ML-DFT-r2SCAN gives Nb2In3Al (P4/mmm) a universal anisotropy factor AU of 0.67.
ML-DFT-r2SCAN gives the niobium tin aluminum carbide Nb4SnAlC2 (P-6m2) a universal anisotropy factor AU of 0.220.
ML-DFT-r2SCAN gives intermetallic Sc3Ru4In (R-3m) a universal anisotropy factor AU of 0.097.
ML-DFT-r2SCAN predicts that the calcium iridium sulfide CaIr2S (I41/amd) has a universal anisotropy factor AU of 0.94.
ML-r2SCAN+U gives CaHfCo2MoO7 (C2/c) a universal anisotropy factor AU of 0.43.
ML-DFT-r2SCAN gives intermetallic Ca2ScCu2Al7 (R-3m) a universal anisotropy factor AU of 0.043.
ML-DFT-r2SCAN predicts that intermetallic RhPtIn4 (Pmmm) has a universal anisotropy factor AU of 0.249.
ML-DFT-r2SCAN predicts that intermetallic Rh5ZnAl4 (P4/mmm) has a universal anisotropy factor AU of 0.0244.
ML-DFT-r2SCAN gives the niobium oxide Nb4O5 (Cmmm) a universal anisotropy factor AU of 0.47.
ML-DFT-r2SCAN gives LaAl (Pm-3m) a universal anisotropy factor AU of 2.62.
ML-r2SCAN+rVV10 predicts that YTiMnSnS12 (P-1) has a universal anisotropy factor AU of 2.17.
ML-DFT-r2SCAN gives the magnesium zirconium oxide Mg2Zr6O13 (C2/m) a universal anisotropy factor AU of 0.42.
ML-DFT-r2SCAN gives Ca5Mn5Cu3Ge4Rh (P4/mmm) a universal anisotropy factor AU of 0.33.
ML-DFT-r2SCAN predicts that TiBe2V2GaSn2 (P-6m2) has a universal anisotropy factor AU of 0.096.
ML-DFT-r2SCAN gives the calcium rhodium ruthenium antimonide Ca2Rh4RuSb3 (P-4m2) a universal anisotropy factor AU of 0.273.
ML-DFT-r2SCAN predicts that the holmium magnesium manganese oxide Ho2MgMnO8 (P4/m) has a universal anisotropy factor AU of 2.48.
ML-DFT-r2SCAN gives intermetallic Ti2CoPt (P4/mmm) a universal anisotropy factor AU of 0.48.
ML-DFT-r2SCAN predicts that La12ZrIn3 (P4/mmm) has a universal anisotropy factor AU of 0.30.
ML-DFT-r2SCAN predicts that the yttrium nickel selenide Y4NiSe3 (Cmmm) has a universal anisotropy factor AU of 0.58.
ML-DFT-r2SCAN gives intermetallic ThFeIr2 (Fm-3m) a universal anisotropy factor AU of 1.80.
ML-DFT-r2SCAN predicts that the magnesium cobalt titanium sulfide Mg2Co3TiS8 (Cm) has a universal anisotropy factor AU of 0.61.
ML-r2SCAN+rVV10 predicts that C18F20Nb2O12 (P-1) has a universal anisotropy factor AU of 4.5.
ML-DFT-r2SCAN gives intermetallic BaIr2 (Fd-3m) a universal anisotropy factor AU of 0.196.
ML-r2SCAN+rVV10 predicts that Zr6CuP2 (P-31m) has a universal anisotropy factor AU of 0.36.